Surrogate-model predictions for known or invented materials

Within ML-r²SCAN, SrNdNbRuO8 (space group P-1) is found to have a mean lattice thermal conductivity with one isotope of each element at 300 K by the Boltzmann equation in r2SCAN of 1.85 W/(m K).

Within ML-r2SCAN+rVV10, NaInSe2 (space group I-42d) (at 300 K) is found to have an isotopically pure lattice thermal conductivity of 1.31 W/(m K).

Within ML-r²SCAN, Mg6ZrS8 (space group Fm-3m) is found to have a mean lattice thermal conductivity with one isotope of each element at 300 K by the Boltzmann equation in r2SCAN of 3.6 W/(m K).

KMg2ScTe4 (space group I-42m) was studied in ML-r2SCAN+rVV10, where its mean lattice thermal conductivity with one isotope of each element at 300 K by the Boltzmann equation in r2SCAN equals 1.27 W/(m K).

Within ML-r2SCAN+rVV10, Na2BrCl (space group R-3m) is found to have a mean lattice thermal conductivity with one isotope of each element at 300 K by the Boltzmann equation in r2SCAN of 1.91 W/(m K).

Ba3TaInTe3F24 (space group I-4) (at 300 K) was studied in ML-r²SCAN, where its isotopically pure lattice thermal conductivity equals 0.48 W/(m K).

Ca2N2F (space group C2/c) (at 300 K) was studied in ML-r²SCAN, where its isotopically pure lattice thermal conductivity equals 5.4 W/(m K).

Zn7CdGa11As11S8 (space group P-31c) was studied in ML-r2SCAN+rVV10, where its mean lattice thermal conductivity with one isotope of each element at 300 K by the Boltzmann equation in r2SCAN equals 8.2 W/(m K).